Machine-learning estimates, not calculations

| formula | functional | remark | separation work [J m⁻²] |
|---|---|---|---|
| cubic Nb3Sn(110) grown on monoclinic As2Se3(010) | ML-r²SCAN+rVV10 | this method failed a lab check: work of separation | 3.31 |